* a-Ga–Si–As–Se (13 at.% Ga, 9 at.% Si, 23 at.% As and 55 at.% Se): ML-r2SCAN+D3 (remark: a learned potential made the glass) estimated band gap (tail states excluded) 1.77 eV
* Be(0001) bonded to C49-type TiSi2(010): ML-r2SCAN+rVV10 (remark: this method failed a lab check) separation work 2.64 J m⁻²